A fitted model's guesses for known or invented materials

| compound | symmetry | system | functional | VBM depth below vacuum [eV] |
|---|---|---|---|---|
| FeSr2F6 | P42/mnm | (110) surface | ML-r2SCAN meta-GGA | 3.73 |
| Li2SiSe2 | P2_1/m | (001) surface plane | ML-r2SCAN+rVV10 | 4.23 |
| CsBrO2 | Cmcm | (113) surface plane | ML-r2SCAN meta-GGA | 4.88 |
| BiLaSe3 | Pnma | (100) surface plane | ML-r2SCAN+rVV10 | 5.42 |